Estimates from a network trained on simulations for real and hypothetical materials (not calculations):

ML-r²SCAN run on Ag2Zn3 (space group C2/m) finished: colour CIELAB (L*) = 86.7
ML-r²SCAN run on Cr6RhIr5 (space group #71) finished: hydrostatic bulk modulus = 227 GPa
ML-r²SCAN run on CuRh4Al5 (space group #123) finished: interband ε2 (0.75 eV) = 39.4
ML-r²SCAN run on Pd4CuAg3 (space group #123) finished: elastic constant (C13) = 139 GPa